All results below come from a machine-learned surrogate that estimates what the named method would give; none is a calculation or measurement. Some random noise has been added.

Next is the niobium–nickel complex (Nb_i–Ni_i) in diamond-cubic Ge, where surrogate HSE06 puts the binding energy for neutral defects (positive if bound) at 0.9 eV.
Modelling the fluorine interstitial at the interface of Zr on Si (111) (remark: an idealized interface) with surrogate r2SCAN, one finds that the interfacial dopant segregation energy is -2.7 eV.
Surrogate HSE06 predicts the binding energy (positive if they attract) (between neutral defects) for a carbon interstitial paired with a chlorine interstitial in Ge to be 1.0 eV.
In surrogate r2SCAN, the energy of segregation (dopant at the optimal interface site minus dopant in the semiconductor) associated with the Pt_i defect at the plane of contact between GdSi2 and Ge (100) (remark: an idealized interface) is -4.0 eV.
In the case of the V_{B}-Al_{B} complex in zinc-blende BN, the binding energy (positive if they attract) (between neutral defects) from surrogate HSE06 is about 1.3 eV.
Estimated relaxed work of separation for the TiN (001)/zinc blende-type SiC (110) interface with 7.5 atoms/nm² of fluorine (remark: this method failed its lab check) (surrogate r2SCAN+rVV10): 1.6 J/m^2.
With exchange and correlation described by surrogate HSE06, the binding energy (positive if they attract) (between neutral defects) for Feᵢ-Si(Al) in rhombohedral LaAlO₃ is 0.7 eV.
System: a vacancy of O next to In on Ti's site in anatase TiO2 (I41/amd); functional: surrogate HSE06; binding energy (positive if they attract) (between neutral defects): 2.96 eV.
